Machine-learning estimates, not calculations

the γ′-Cu3Al (100)/M'-GdTaO4 (11-1) interface was studied in surrogate r²SCAN+rVV10 (remark: this method failed a lab check: work of separation), where its interfacial work of separation equals 0.8 J/m².
the orthorhombic V3B4 (001)/trigonal Sb2Te (0001) interface was studied in surrogate r²SCAN+rVV10, where its interfacial work of separation equals 2.2 J/m².
Within surrogate r²SCAN+rVV10, the δ-Ni2Si (100)/tetragonal Ca4As2O (001) interface (remark: this method failed a lab check: work of separation) is found to have an interfacial work of separation of 2 J/m².
TiAl-terminated antiperovskite-structured Ti3AlN (001) covered by Na (110) was studied in surrogate r²SCAN+rVV10 (remark: this method has passed no lab check, and failed one on pairs that react), where its interfacial work of separation equals 1 J/m².